These calculated values have been blurred a little, so none is exact

formula	case	method	hopping barrier for long-range diffusion (within the (0 0 1) plane) [eV]
GaN	+2 state of Mo interstitial, wurtzite, unpaired electrons: 2	approximate HSE06	1.26